# A fitted model's guesses for real and hypothetical materials (not first-principles results)

HgCdTe (50% Hg)/CdMgTe (50% Cd) heterostructure grown on CdTe(001) by ML-HSE06 with spin–orbit coupling (remark: this method failed a lab check) => ΔE_v (Hg₀.₅Cd₀.₅Te relative to Cd₀.₅Mg₀.₅Te) 0.6 eV